Estimated by a model fitted to DFT

At the ML-r2SCAN+rVV10 level, rhombohedral alumina(01-12)/Sr3P2O8(0001) shows a work of separation of 1.24 J/m2.
According to ML-r2SCAN+rVV10, the tungsten(110)/alumina(100) (β-gallia type) interface (remark: this method failed a lab check: a work of adhesion's change between two substrates) has a work of separation of 0.78 J/m2.
According to ML-r2SCAN+rVV10, silver(111)/zirconium disilicide (021) has a work of separation of 2.04 J/m2.
At the ML-r2SCAN+rVV10 level, Mg(0001) on AlF3(10−10) (rhombohedral trifluoride structure) (remark: this method failed a lab check: a work of adhesion's change between two substrates) shows a work of separation of 0.67 J/m2.
At the ML-r2SCAN+rVV10 level, cadmium tin phosphide (110)/zinc selenide (110) shows a work of separation of 1.29 J/m2.
At the ML-r2SCAN+rVV10 level, Ir2Si(001)/vanadium(100) shows a work of separation of 5.56 J/m2.
According to ML-r2SCAN+rVV10, C2/m CuAl(11-2) on I-42d AgGaTe2(110) (remark: this method failed a lab check: work of separation) has a work of separation of 1.2 J/m2.
According to ML-r2SCAN+rVV10, Hf3Ge(100)/potassium bromide (100) (remark: this method failed a lab check: work of separation) has a work of separation of 0.67 J/m2.
According to ML-r2SCAN+rVV10, Cu3VS4(110)/yttrium scandate (100) has a work of separation of 1.11 J/m2.
According to ML-r2SCAN+rVV10, Zr3Ge(100)/silica(001) (I-42d) (remark: this method failed a lab check: work of separation) has a work of separation of 2.76 J/m2.
According to ML-r2SCAN+rVV10, iron platinum (100)/vanadium dihydride (111) has a work of separation of 3.66 J/m2.
According to ML-r2SCAN+rVV10, bismuth(01-15)/dimolybdenum nitride (101) has a work of separation of 2.59 J/m2.
At the ML-r2SCAN+rVV10 level, I-42d CuAlS2(101) on P63/mmc GaS(0001) shows a work of separation of 0.19 J/m2.
At the ML-r2SCAN+rVV10 level, VRh3(100)/scandium trialuminide (100) shows a work of separation of 4.95 J/m2.
According to ML-r2SCAN+rVV10, cobalt disulfide (100)/zinc tin phosphide (100) (remark: this method failed a lab check: work of separation) has a work of separation of 0.96 J/m2.
At the ML-r2SCAN+rVV10 level, cobalt monosilicide (100)/rhombohedral germanium telluride (11-20) (remark: this method failed a lab check: work of separation) shows a work of separation of 1.5 J/m2.